Compound, Space group, System, Functional, Tunnelling percent of conductivity
Er2TeS2, Immm, at 300 K, ML-r²SCAN+rVV10, 1.6
RuLa2CsO6, P21/c, at 300 K, ML-DFT-r2SCAN, 15.7
InNi2Zr2Sb, I-42d, at 300 K, ML-DFT-r2SCAN, 1.8
Ba9Ge4O, I4/m, at 300 K, ML-DFT-r2SCAN, 32.0
TiBeO3, Pbam, at 300 K, ML-DFT-r2SCAN, 7.3
Bi2Sr3Ba3Rb2O12, R-3c, at 300 K, ML-DFT-r2SCAN, 25.0
IrSnCa2O6, C222, at 300 K, ML-DFT-r2SCAN, 5.5
Sr4ZnH13Rh, C2, at 300 K, ML-DFT-r2SCAN, 11.3
Mg3Se4, P-3m1, at 300 K, ML-r²SCAN+rVV10, 10.1
Ca6SnO8, Fm-3m, at 300 K, ML-DFT-r2SCAN, 4.9
Mn2SiO5, P21/c, at 300 K, ML-DFT-r2SCAN, 11.1
Dy3O2F5, Pnma, at 300 K, ML-DFT-r2SCAN, 20.1
VBi2O5, C2/c, at 300 K, ML-r²SCAN+U, 30.3
CsTeO3, P21/c, at 300 K, ML-r²SCAN+rVV10, 30.5
FeLiO4, I41md, at 300 K, ML-r²SCAN+U, 10.9
SnCu3Cs2F12, R-3m, at 300 K, ML-DFT-r2SCAN, 41.1
MgCaSbF, P4/nmm, at 300 K, ML-DFT-r2SCAN, 7.5
DyKHP3O10, P-1, at 300 K, ML-DFT-r2SCAN, 24.4
FeNd3Cs6N2O12, R-3, at 300 K, ML-DFT-r2SCAN, 22.4
YAcO3, C2/c, at 300 K, ML-r²SCAN+U, 17.4
RbGd2AuSe4, Cmcm, at 300 K, ML-r²SCAN+rVV10, 10.0
CdPb2Te2Cl2, C2/m, at 300 K, ML-r²SCAN+rVV10, 16.9
Bi2Be12Ba2Te3Se14, P-3m1, at 300 K, ML-r²SCAN+rVV10, 5.5
LiCoFeO4, Imma, at 300 K, ML-r²SCAN+U, 1.3